Estimates, from a fitted model

Each compound, then its ML-estimated band gap energy [eV]
Tl2SnBr6 is 2.8
Na2InSn4P3O15 is 3.6
Dy3InS6 is 2.1
TbCdIn3S7 is 1.9
P2Rb2Se6Ti is 1.1
Al0.1B0.9N is 5.7
HInSe2 is 2.2
ClCs0.03Rb0.97 is 8.3
Al3CeS6 is 2.4
Ba11Re4Te24 is 0.32
BaGa2O6Si is 5.2
MoO5Pt2 is 1.6
Ce0.94La0.06VO4 is 1.9
Ga2SSn is 1.0
K3La2S7Sb is 2.5
Ga3GdS6 is 2.8
Ba0.98Sr0.02In2Se4 is 2.6
Ga0.96In0.04N is 3.1
CsTaY2O6 is 4.6
Zn4B6S0.96Mo0.04O12 is 6.0
CsO6TeTl2 is 2.2
HN3Ti2 is 1.7
Bi2BrFSe2 is 1.2
Sb0.75Bi0.25I3 is 1.9
Cd3Sb2Se8Sn is 1.3
CuHo2S5Sr is 2.0
K2Sn0.98Ge0.02Au2S4 [P-1] is 2.7
Ag2CdS4Sn is 1.8
LaBCrO6 is 2.8
Al2BaGe3N4O4 is 4.1
Bi2Se4Sn is 0.38
InNa3Se3 [No. 14] is 2.4